SrZnPoPbO6 [P43212] by ML-DFT-r2SCAN → ε∞ (r2SCAN) 5.4
PrSF [P4/nmm] by ML-DFT-r2SCAN → ion-clamped dielectric constant 5.4
lithium boronitride [P4_2/mnm, no. 136] by ML-DFT-HSE06 → ion-clamped dielectric constant 3.5
Sn2SrO3 [Fddd] by ML-DFT-HSE06 → ion-clamped dielectric constant 5.0
Cd3Te2S [P3m1, no. 156] by ML-DFT-r2SCAN → ε∞ (r2SCAN) 7.1
GeTaO4 [Pnna, no. 52] by ML-DFT-r2SCAN → ion-clamped dielectric constant 4.8
weberite Na2NiInF7 by ML-r²SCAN+U and HSE06 → ion-clamped dielectric constant 2.1
LiMo2O4 [Imma] by ML-r²SCAN+U and HSE06 → ion-clamped dielectric constant 5.4